## Ba6Na2LiIn3Te6O3 (R3), (41-50) surface, from the bulk band edges
ML-DFT (r2SCAN) results
ionization energy: 3.59 eV

## silicon diselenide (P2_1/c), (11-1)-oriented surface, from the bulk band edges
ML-hybrid DFT (HSE06) results
ionization energy: 6.64 eV